Surrogate-model predictions

- rhombohedral LaAlO3, substitutional magnesium on the lanthanum site complexed with substitutional phosphorus on the aluminum site (Mg_La–P_Al): surrogate HSE06 (remark: shallow levels aren't counted) (+/-) thermodynamic transition level above the valence band edge 4.53 eV
- β-Si3N4 [P6_3/m], substitutional selenium on the nitrogen site complexed with oxygen in an interstitial position (Se_N–O_i): ML-predicted HSE06 (remark: shallow levels aren't counted) (+/-) thermodynamic transition level above the valence band edge 1.67 eV
- HfZrO4 [Pc], substitutional indium on the zirconium site complexed with hydrogen in an interstitial position (In_Zr–H_i), an ordered alloy: ML-estimated HSE06 E_bind (E_F = E_v + E_g/2, energy released on pairing) 0.37 eV
- InGaZnO4 [P2/m], substitutional arsenic on the indium site complexed with vanadium in an interstitial position, an ordered alloy: ML-predicted HSE06 (remark: shallow levels aren't counted) (4+/3+) thermodynamic transition level above the valence band edge 1.52 eV